Na (110) on top of rutile-structured GeO2 (100) was studied in ML-r2SCAN+rVV10 (remark: this method failed a lab check), where its work of separation equals 1.42 J/m².
Within ML-HSE06, bromine at the selenium position in Rb4Hf2(P2Se6)3 in No. 2 (remark: further charges may be stable) is found to have a (0/+1) level relative to the valence band maximum of 1.26 eV.